Neural-network predictions for possibly hypothetical materials (not simulated directly):

orthorhombic HgAg₂Br₄ [Pnma] was studied in ML-DFT-r2SCAN (remark: without LO-TO splitting), where its highest phonon wavenumber at q = 0 (without LO–TO splitting) equals 182 cm^-1.

Within an ML model of a dielectric-dependent hybrid with spin–orbit coupling, the β-Ga₀.₇₅Al₁.₂₅O₃/β-Ga₁.₂₅Al₀.₇₅O₃ heterojunction on β-Al₀.₅Ga₁.₅O₃(010) (remark: this method failed a lab check) is found to have an E_v(β-Al₁.₂₅Ga₀.₇₅O₃) - E_v(β-Al₀.₇₅Ga₁.₂₅O₃) of -0.1 eV.

Within ML-RPBE, tetragonal SnAu(100) surface [I4/m] is found to have an oxygen adsorption energy calculated with the RPBE functional of 0.9 eV.

Sr/Y site exchange in orthorhombic Y₂SrO₄ [Pnma] (charge: 0) was studied in ML-DFT-r2SCAN, where its swap energy ΔE_swap for two nearby atoms equals 1.4 eV.